At the ML model of a dielectric-dependent hybrid with spin–orbit coupling level, the interface of SrZrO3 with NaSbO3 (substrate: BaTiO3(001)) (remark: this method failed a lab check) shows a VBO (SrZrO3 relative to NaSbO3) of 0.14 eV.
At the ML model of a dielectric-dependent hybrid with spin–orbit coupling level, the interface of BaSn0.25Ti0.75O3 with KTa0.5Nb0.5O3 (substrate: BaSn0.25Ti0.75O3(001)) (remark: this method failed a lab check) shows a VBO (BaSn0.25Ti0.75O3 relative to KTa0.5Nb0.5O3) of -0.08 eV.
At the ML model of a dielectric-dependent hybrid with spin–orbit coupling level, the interface of SrZr0.75Ti0.25O3 with La0.5Y0.5LuO3 (substrate: PbZr0.75Ti0.25O3(001)) (remark: this method failed a lab check) shows a VBO (SrZr0.75Ti0.25O3 relative to La0.5Y0.5LuO3) of -0.68 eV.
At the ML model of a dielectric-dependent hybrid with spin–orbit coupling level, the interface of PbTiO3 with AgNbO3 (substrate: Na0.5Ag0.5TaO3(001)) (remark: this method failed a lab check) shows a VBO (PbTiO3 relative to AgNbO3) of 0.27 eV.